Estimates for ideal, clean interfaces

A15 Cr3Si (100) on α-Pa (101) | ML-r2SCAN+rVV10 | work of separation 4.41 J m-2
monoclinic Ni3Sn4 (100) on orthorhombic CsS (011) | ML-r2SCAN+rVV10 (remark: this method failed a lab check: work of separation) | work of separation 1.03 J m-2